At the ML-DFT-r2SCAN level, Y<sub>2</sub>MnIr<sub>4</sub>P<sub>3</sub> (space group P-4m2) shows a density of 11.3 g/cm³. According to ML-DFT-r2SCAN, La<sub>2</sub>BiH<sub>3</sub> (space group C2/m) has a density of 6.97 g/cm³. According to ML-DFT-r2SCAN, MgTi4S8 (space group F-43m) has a density of 3.04 g/cm³. According to ML-DFT-r2SCAN, Li<sub>2</sub>CaCrC<sub>2</sub>H<sub>2</sub> (space group Cmcm) has a density of 2.45 g/cm³. At the ML-DFT-r2SCAN level, Zr<sub>3</sub>CoMn<sub>2</sub>Al<sub>3</sub> (space group P-62m) shows a density of 5.78 g/cm³. According to ML-DFT-r2SCAN, Ba<sub>2</sub>SrZnNi<sub>2</sub>O<sub>6</sub> (space group Pmc2<sub>1</sub>) has a density of 5.96 g/cm³. At the ML-DFT-r2SCAN level, GaRh(BO<sub>3</sub>)<sub>2</sub> (space group P6<sub>3</sub>/mmc) shows a density of 5.31 g/cm³. At the ML-r2SCAN+U level, FeRhO3 (space group Cmmm) shows a density of 6.47 g/cm³. At the ML-DFT-r2SCAN level, Hf<sub>2</sub>Cr<sub>4</sub>Ni<sub>20</sub>P<sub>13</sub> (space group P3m1) shows a density of 7.72 g/cm³. According to ML-r2SCAN+rVV10, UCuTcBr<sub>2</sub>Cl<sub>5</sub> (space group P-1) has a density of 4.82 g/cm³. At the ML-DFT-r2SCAN level, Nb3Cu8Sn (space group P3m1) shows a density of 9.2 g/cm³. According to ML-r2SCAN+rVV10, Sr<sub>4</sub>Bi<sub>2</sub>O (space group I4mm) has a density of 5.89 g/cm³. According to ML-DFT-r2SCAN, RbCMg<sub>7</sub> (space group P2<sub>1</sub>2<sub>1</sub>2<sub>1</sub>) has a density of 1.96 g/cm³. According to ML-DFT-r2SCAN, Ca<sub>2</sub>Sc<sub>3</sub>Rh<sub>2</sub> (space group C2/m) has a density of 4.15 g/cm³. At the ML-r2SCAN+rVV10 level, C<sub>15</sub>H<sub>10</sub>Br<sub>2</sub>O (space group P-1) shows a density of 1.91 g/cm³. At the ML-DFT-r2SCAN level, ZnCrFeGa (space group F-43m) shows a density of 7.59 g/cm³. According to ML-DFT-r2SCAN, O8Fe15Ru (space group R-3m) has a density of 6.60 g/cm³. According to ML-DFT-r2SCAN, AcGaAs2 (space group P-4c2) has a density of 6.93 g/cm³. According to ML-r2SCAN+rVV10, GdZnOSb (space group P6<sub>3</sub>mc) has a density of 7.53 g/cm³. At the ML-DFT-r2SCAN level, Rb<sub>3</sub>SrCaAg<sub>3</sub>S<sub>6</sub> (space group R3m) shows a density of 4.04 g/cm³. At the ML-r2SCAN+rVV10 level, CsCr2Se4 (space group P3m1) shows a density of 4.99 g/cm³. According to ML-DFT-r2SCAN, UPtSn (space group F-43m) has a density of 12.3 g/cm³. According to ML-r2SCAN+rVV10, Mg<sub>4</sub>(BH<sub>4</sub>)(BO<sub>3</sub>)<sub>2</sub>F (space group P2<sub>1</sub>/c) has a density of 2.28 g/cm³. At the ML-r2SCAN+rVV10 level, Dy<sub>2</sub>ZrTaC<sub>2</sub>O<sub>11</sub> (space group P2<sub>1</sub>) shows a density of 6.66 g/cm³.